ML-r2SCAN meta-GGA gives triclinic C16H12ClNOS (space group P-1, #2) a static dielectric constant κ of 4.05. ML-r2SCAN+rVV10 predicts that cubic Zr3Sb4 (space group I-43d, #220) has a bulk modulus K of 96 GPa. ML-r2SCAN meta-GGA gives tetragonal ScGd4 (space group I4/mmm, #139) a plasma energy of 2.30 eV. ML-r2SCAN meta-GGA gives the (001) facet of orthorhombic Be3CdMg2Ca3Sb6 (space group Pnma, #62) a VBM depth below vacuum of 3.94 eV. ML-r2SCAN meta-GGA gives the (100) facet of orthorhombic TiZn3O5 (space group Pca21, #29) (from the bulk band edges) a VBM depth below vacuum of 6.14 eV. ML-r2SCAN with HSE06 band edges gives Y at the Ca position (YCa) in trigonal ordered Ba1.5Ca0.5TcN3 (space group P-3m1, #164) (remark: further charges may be stable) a (+1/0) thermodynamic transition level above the valence band edge of 2.09 eV. ML-r2SCAN+U+rVV10 and HSE06 gives AcF3·2H2O (space group P21/c) a high-frequency dielectric constant of 2.33. ML-r2SCAN meta-GGA gives tetragonal Co12Cr5Y5Ca2C12 (space group P-4m2, #115) an elastic shear modulus of 83 GPa. ML-r2SCAN+U gives monoclinic Ti4Bi5O15 (space group P21/c, #14) an effective mass of holes of 5.4 m_e. ML-r2SCAN+rVV10 predicts that TlGaSnCl8 (space group Imm2) has an effective mass of holes of 4.1 m_e. ML-r2SCAN meta-GGA gives triclinic Al7ScY8O24 (space group P-1, #2) an estimated VBM–CBM gap of 5.71 eV. ML-r2SCANh gives a neutral O vacancy in HfTaO3N (space group Cm) (O-rich) an energy of formation of 6.18 eV. ML-r2SCAN meta-GGA gives the (01-12) facet of rhombohedral Ni6Ca2GeC (space group R-3m, #166) a work function Φ of 3.65 eV. ML-r2SCAN meta-GGA predicts that the (0001) facet of trigonal Co2Mg6O9 (space group P-31m, #162) has a VBM depth below vacuum of 4.88 eV. ML-r2SCAN with HSE06 band edges gives a S vacancy (VS) in monoclinic Zn3SeS2 (space group Cc, #9) (in the growth that favours it most) (remark: further charges may be stable) a formation energy with the Fermi level at midgap of 2.07 eV. ML-r2SCAN meta-GGA gives the dilute limit of Ba doping in cubic Cr (space group Im-3m, #229) a dissolution energy from the elemental solute of 6.54 eV.